Properties predicted by machine learning for real and hypothetical materials (not calculations)

Task: estimate the ML-r²SCAN result for cubic RbCdBO₃(110) surface (P2₁3).
Answer: ionization potential 4.55 eV

Q: What does ML-HSE06 + SOC give for a GaAs₀.₅₆₂₅Sb₀.₄₃₇₅/In₀.₄₃₇₅Ga₀.₅₆₂₅As heterostructure, pseudomorphic on GaAs₀.₃₇₅P₀.₆₂₅(110) (remark: this method failed a lab check)?
A: The valence band offset (GaAs₀.₅₆₂₅Sb₀.₄₃₇₅ relative to In₀.₄₃₇₅Ga₀.₅₆₂₅As) is 0.43 eV.

Task: estimate the ML-r²SCAN+U result for a neutral vacancy on the O sublattice in orthorhombic Ti₂ZnO (Cmcm) (O-rich growth conditions).
Answer: energy of formation 5.91 eV

Q: What does ML-r²SCAN+rVV10 give for bilayer NbF₄ (remark: this method failed a lab check)?
A: The work of separation is 0.428 J/m².